We used a machine-learned model to estimate what the named method would give for every value below; these are not calculations or measurements. Some random noise has been added.

Method: ML-estimated r2SCAN; property: segregation energy (best interface site versus semiconductor bulk, negative values favour pile-up); structure: In occupying one Si site at the junction of YRh and Si(111) (remark: an idealized interface); value: about -1.1 eV.
Result for a single Bi atom replacing Si at the interface of Si(001) with an overlayer of PtSn2 (remark: an idealized interface), ML-estimated r2SCAN level, best-site segregation energy: -1.3 eV.
ML-estimated r2SCAN best-site segregation energy for Cr at an interstitial site at the interface between LaNi3 and Si(111) (remark: an idealized interface): -2.06 eV.
For an interstitial B atom at the Hf5Si3/SiGe(110) interface (remark: an idealized interface), we find the ML-estimated r2SCAN dopant segregation energy (best interface site relative to the semiconductor interior, negative if the interface is preferred) to be about -3.7 eV.
Density functional theory with ML-estimated r2SCAN puts the dopant segregation energy (positive if the dopant prefers the semiconductor interior to every interface site) for the PtGe (MnP type)/Si(001) interface with Zn at a site normally held by Si (remark: an idealized interface) at -1.5 eV.
